Estimated by a model fitted to DFT

{"compound": "HfSiO4", "space_group": "I41/amd", "system": "K on Hf's site next to Sr on Hf's site", "method": "ML-predicted HSE06", "remark": "shallow levels aren't counted", "(-1/-3) CTL above the VBM [eV]": 1.65}
{"compound": "antiferrodistortive strontium titanate", "system": "zinc–nitrogen defect pair (Zn_{Sr}–N_{O})", "method": "surrogate HSE06", "binding energy for N_{O}[+4] + Zn_{Sr}[0] ⇌ (N_{O}-Zn_{Sr})[+4] (energy released on pairing) [eV]": 1.05}
{"compound": "c-silicon", "system": "chromium–lutetium defect pair (Cr_{i}–Lu_{Si})", "method": "estimated HSE06", "remark": "shallow levels aren't counted", "(+1/0) CTL above the VBM [eV]": 0.52}
{"compound": "hexagonal germanium dioxide", "system": "nickel–gallium defect pair (Ni_{i}–Ga_{Ge})", "method": "ML-HSE06", "remark": "shallow levels aren't counted", "(+1/0) CTL above the VBM [eV]": 3.23}
{"compound": "α-alumina", "space_group": "R-3c, no. 167", "system": "titanium–tellurium defect pair (Ti_{Al}–Te_{O})", "method": "ML-estimated HSE06", "remark": "shallow levels aren't counted", "(+1/0) CTL above the VBM [eV]": 4.33}
{"compound": "wurtzite gallium nitride", "system": "nitrogen–gallium defect pair (N_{i}–Ga_{i})", "method": "surrogate HSE06", "binding energy for Ga_{i}[+2] + N_{i}[0] ⇌ (Ga_{i}-N_{i})[+2] (energy released on pairing) [eV]": 2.69}
{"compound": "wurtzite aluminum nitride", "system": "sodium–magnesium defect pair (Na_{Al}–Mg_{Al})", "method": "ML-estimated HSE06", "remark": "shallow levels aren't counted", "(-2/-3) CTL above the VBM [eV]": 2.58}
{"compound": "alpha-SnO", "space_group": "P4/nmm", "system": "Si on O's site next to interstitial C", "method": "ML-HSE06", "binding energy for neutral pair from neutral constituents (energy released on pairing) [eV]": 1.13}
{"compound": "4H-silicon carbide", "system": "antimony–germanium defect pair (Sb_{C}–Ge_{Si})", "method": "ML-predicted HSE06", "binding energy for neutral pair from neutral constituents (energy released on pairing) [eV]": -0.14}
{"compound": "baddeleyite (zirconia)", "system": "chlorine–carbon defect pair (Cl_{O}–C_{Zr})", "method": "surrogate HSE06", "binding energy for C_{Zr}[+2] + Cl_{O}[+3] ⇌ (C_{Zr}-Cl_{O})[+5] (energy released on pairing) [eV]": 1.92}
{"compound": "cubic yttrium oxide", "system": "interstitial vanadium atom next to hafnium incorporated on the yttrium sublattice", "method": "surrogate HSE06", "remark": "shallow levels aren't counted", "(0/-1) CTL above the VBM [eV]": 5.19}
{"compound": "Si2N2O", "space_group": "Cmc21", "system": "Te on N's site next to interstitial Li", "method": "ML-predicted HSE06", "remark": "shallow levels aren't counted", "(+2/0) CTL above the VBM [eV]": 3.7}
{"compound": "2H-molybdenum disulfide", "system": "lithium–vacancy defect pair (Li_{i}–Vac_{Mo})", "method": "ML-estimated HSE06", "binding energy for Fermi level at the valence band maximum (energy released on pairing) [eV]": 0.61}
{"compound": "orthorhombic yttrium fluoride", "space_group": "Pnma, no. 62", "system": "boron interstitial migration, charge state +1", "method": "ML-estimated HSE06", "migration barrier [eV]": 1.06}
{"compound": "monoclinic hafnium oxide", "system": "cobalt–strontium defect pair (Co_{i}–Sr_{Hf})", "method": "ML-estimated HSE06", "binding energy for Sr_{Hf}[-2] + Co_{i}[-1] ⇌ (Sr_{Hf}-Co_{i})[-3] (energy released on pairing) [eV]": 0.08}
{"compound": "zincblende zinc sulfide", "space_group": "F-43m, no. 216", "system": "nitrogen interstitial migration, charge state -3", "method": "estimated r²SCAN", "migration barrier [eV]": 1.71}
{"compound": "cubic diamond (carbon)", "system": "interstitial vanadium atom next to an interstitial fluorine atom", "method": "ML-predicted HSE06", "binding energy for F_{i}[-1] + vanadium_{i}[0] ⇌ (F_{i}-vanadium_{i})[-1] (energy released on pairing) [eV]": 1.16}
{"compound": "rutile tin dioxide", "space_group": "P4_2/mnm, no. 136", "system": "titanium interstitial migration, charge state +2", "method": "ML-HSE06", "migration barrier [eV]": 1.5}
{"compound": "zincblende gallium antimonide", "space_group": "F-43m, no. 216", "system": "tungsten interstitial migration, charge state 0", "method": "ML-estimated r²SCAN", "migration barrier [eV]": 0.97}
{"compound": "HZO", "space_group": "Pc, no. 7", "system": "calcium–arsenic defect pair (Ca_{Hf}–As_{O}), an ordered alloy", "method": "ML-HSE06", "binding energy for As_{O}[+5] + Ca_{Hf}[0] ⇌ (As_{O}-Ca_{Hf})[+5] (energy released on pairing) [eV]": 3.1}
{"compound": "zincblende zinc selenide", "space_group": "F-43m, no. 216", "system": "yttrium–arsenic defect pair (Y_{Zn}–As_{Zn})", "method": "estimated HSE06", "binding energy for neutral pair from neutral constituents (energy released on pairing) [eV]": 1.32}
{"compound": "c-indium oxide", "system": "iron–sulfur defect pair (Fe_{i}–S_{O})", "method": "ML-estimated HSE06", "binding energy for S_{O}[0] + Fe_{i}[+2] ⇌ (S_{O}-Fe_{i})[+2] (energy released on pairing) [eV]": 0.22}
{"compound": "α-quartz silica", "space_group": "P3_221, no. 154", "system": "beryllium–aluminum defect pair (Be_{Si}–Al_{Si})", "method": "estimated HSE06", "remark": "shallow levels aren't counted", "(-2/-3) CTL above the VBM [eV]": 4.8}
{"compound": "zincblende gallium arsenide", "space_group": "F-43m, no. 216", "system": "nitrogen–oxygen defect pair (N_{i}–O_{As})", "method": "ML-estimated HSE06", "remark": "shallow levels aren't counted", "(+1/0) CTL above the VBM [eV]": 0.02}
{"compound": "wurtzite BeO", "space_group": "P63mc", "system": "Ge on Be's site next to Mg on Be's site", "method": "ML-HSE06", "remark": "shallow levels aren't counted", "(-2/-4) CTL below the CBM [eV]": 0.25}
{"compound": "bixbyite scandium oxide", "space_group": "Ia-3, no. 206", "system": "oxygen-vacancy-assisted migration of oxygen-site fluorine, charge state +1", "method": "ML-predicted r²SCAN", "migration barrier [eV]": 2.21}
{"compound": "ZnTe", "space_group": "F-43m", "system": "As migration by the interstitial mechanism, zinc-blende, charge +3", "method": "estimated r²SCAN", "migration barrier [eV]": 1.07}
{"compound": "rocksalt magnesium oxide", "space_group": "Fm-3m, no. 225", "system": "manganese interstitial migration, charge state +3", "method": "ML-estimated HSE06", "migration barrier [eV]": 0.96}
{"compound": "LiTaO3", "space_group": "R3c", "system": "Ni migration by the interstitial mechanism, rhombohedral, charge +1", "method": "ML-HSE06", "migration barrier [eV]": 1.32}
{"compound": "zincblende indium phosphide", "space_group": "F-43m, no. 216", "system": "lithium–phosphorus defect pair (Li_{i}–P_{In})", "method": "surrogate HSE06", "binding energy for P_{In}[+2] + Li_{i}[+1] ⇌ (P_{In}-Li_{i})[+3] (energy released on pairing) [eV]": -0.64}
{"compound": "zircon-type ZrSiO4", "system": "lithium–aluminum defect pair (Li_{Zr}–Al_{Si})", "method": "ML-predicted HSE06", "binding energy for Al_{Si}[+1] + Li_{Zr}[+1] ⇌ (Al_{Si}-Li_{Zr})[+2] (energy released on pairing) [eV]": 0.74}
{"compound": "hexagonal boron nitride", "system": "rhenium–beryllium defect pair (Re_{B}–Be_{B})", "method": "estimated HSE06", "binding energy for Be_{B}[-1] + Re_{B}[+2] ⇌ (Be_{B}-Re_{B})[+1] (energy released on pairing) [eV]": 2.13}